Estimates for ideal, clean interfaces

| Crystal | Method | Remark | Interfacial work of separation [J/m^2] |
|---|---|---|---|
| film of PdCoO<sub>2</sub>(0001) on Ag<sub>3</sub>Sn(001) | estimated r2SCAN+rVV10 | - | 3.31 |
| film of NiS(11-20) on RuAl(100) | estimated r2SCAN+rVV10 | - | 3.72 |
| P6/mmm SrAg5(11-21) on Fm-3m Pt(111) | estimated r2SCAN+rVV10 | - | 2.99 |
| film of VB(010) on BiOBr(001) | estimated r2SCAN+rVV10 | this method failed a lab check: work of separation | 1.03 |
| film of TiB(101) on PrMg<sub>2</sub>(111) | estimated r2SCAN+rVV10 | - | 2.85 |
| Pm-3m BaNbO3(100) on Pm-3m Pd3Sn(111) | estimated r2SCAN+rVV10 | - | 1.6 |
| film of In(110) on LaNbO<sub>4</sub>(22-1) | estimated r2SCAN+rVV10 | this method failed a lab check: work of separation | 0.66 |
| Fm-3m Ag(110) on Fm-3m LiF(100) | estimated r2SCAN+rVV10 | this method failed a lab check: work of separation | 0.41 |
| film of RuB<sub>2</sub>(001) on ScPt<sub>3</sub>(100) | estimated r2SCAN+rVV10 | - | 4.14 |
| film of Ti<sub>3</sub>InN(100) on Cu<sub>3</sub>Sn(021) | estimated r2SCAN+rVV10 | - | 2.53 |
| film of Hf<sub>3</sub>Al<sub>3</sub>C<sub>5</sub>(0001) on Co<sub>2</sub>MnGe(110) | estimated r2SCAN+rVV10 | - | 3.49 |
| film of Sb<sub>2</sub>Te(0001) on CdP<sub>2</sub>(100) | estimated r2SCAN+rVV10 | this method failed a lab check: work of separation | 0.46 |